Approximate values: calculated results with some random noise added.

Here the valence band lineup (GaAs$_{0.25}$P$_{0.75}$ measured from GaP) for GaAs0.25P0.75/GaP on GaP(001) is given by approximate HSE06 + SOC as about -0.04 eV.
When the In$_{0.625}$Al$_{0.375}$As$_{0.875}$P$_{0.125}$/InGaAs (In fraction 0.625) heterojunction, (001) orientation, at the in-plane lattice constant of InP is treated with approximate HSE06 + SOC, the valence band lineup (In$_{0.625}$Al$_{0.375}$As$_{0.875}$P$_{0.125}$ measured from In$_{0.625}$Ga$_{0.375}$As) is about -0.09 eV.
Our approximate dielectric-dependent hybrid + SOC estimate of the valence band lineup (LaLuO$_3$ measured from SrHfO$_3$) for the LaLuO$_3$/SrHfO$_3$ heterojunction, (001) orientation, at the in-plane lattice constant of SrHfO$_3$ is 0.76 eV.
The approximate HSE06 + SOC prediction for the valence band lineup (GaP measured from GaAs$_{0.25}$P$_{0.75}$) of the GaP/GaAsP (P fraction 0.75) heterojunction, (001) orientation, at the in-plane lattice constant of GaP is 0.0 eV.
In the approximate dielectric-dependent hybrid + SOC description of the K$_{0.5}$Ag$_{0.5}$NbO$_3$/KNbO$_3$ heterojunction, (001) orientation, at the in-plane lattice constant of KNbO$_3$, the valence band lineup (K$_{0.5}$Ag$_{0.5}$NbO$_3$ measured from KNbO$_3$) is about 0.20 eV.
The approximate dielectric-dependent hybrid + SOC number for the valence band lineup (Sr$_{0.5}$Pb$_{0.5}$Ti$_{0.75}$Ge$_{0.25}$O$_3$ measured from KTaO$_3$) of Sr0.5Pb0.5Ti0.75Ge0.25O3/KTaO3 on SrTiO3(001) is about 1.06 eV.
For the valence band lineup (β-Al$_{0.5}$In$_{0.25}$Ga$_{1.25}$O$_3$ measured from β-Al$_{0.75}$In$_{0.25}$GaO$_3$) for β-Al0.5In0.25Ga1.25O3/β-Al0.75In0.25GaO3 on β-Ga2O3(001) (remark: this method failed a lab check: barrier for holes), the approximate dielectric-dependent hybrid + SOC value is about 0.07 eV.
For the valence band lineup (In$_{0.1875}$Al$_{0.6875}$Ga$_{0.125}$N measured from Al$_{0.3125}$Ga$_{0.6875}$N) of the In$_{0.1875}$Al$_{0.6875}$Ga$_{0.125}$N/AlGaN (Al fraction 0.3125) heterojunction, (0001) orientation, at the in-plane lattice constant of GaN (remark: this method failed a lab check: barrier for holes), approximate HSE06 + SOC yields -0.1 eV.
In the case of the In$_{0.4375}$Ga$_{0.5625}$As$_{0.0625}$P$_{0.9375}$/InAlAs (In fraction 0.0625) heterojunction, (001) orientation, at the in-plane lattice constant of GaAs, the valence band lineup (In$_{0.4375}$Ga$_{0.5625}$As$_{0.0625}$P$_{0.9375}$ measured from In$_{0.0625}$Al$_{0.9375}$As) from approximate HSE06 + SOC is about 0.21 eV.
The approximate HSE06 + SOC data give the valence band lineup (Zn$_{0.5625}$Mg$_{0.4375}$S$_{0.6875}$Te$_{0.3125}$ measured from ZnSe) for Zn0.5625Mg0.4375S0.6875Te0.3125/ZnSe on GaAs(110) as about 0.2 eV.
